Estimated by a model fitted to DFT

## rock-salt MgO, cobalt hopping between interstitial positions, charge state +3
ML-HSE06 results
migration barrier: 0.92 eV